Estimates, from a fitted model

For each compound: ML-estimated Debye temperature [K]; ML-estimated volume per atom [Å³]
BaCu4Ge = 242 18.15
FeO2Bi2 (P21/m) = 189 18.48
Cs4K2Zn3Sb4 = 148 38.5
LaSr0.1Ba0.9NiO4 = 352 13.95
Ni0.67Co0.33B = 654 7.99
Mg2Pd5Pr = 275 17.07
CaTaTe2 = 213 26.2
Ga0.34Fe0.66 = 392 12.49